ML-r²SCAN with HSE06 band edges gives Co(Sn) in orthorhombic SnCa2 (growth conditions giving the lowest defect formation energy) (remark: further charges may be stable) a defect formation energy at mid-gap of 1.21 eV.

ML-r²SCAN with HSE06 band edges gives O vacancy in C13H12N2O4 [P21] (in the growth that favours it most) (remark: further charges may be stable) a defect formation energy at mid-gap of 0.49 eV.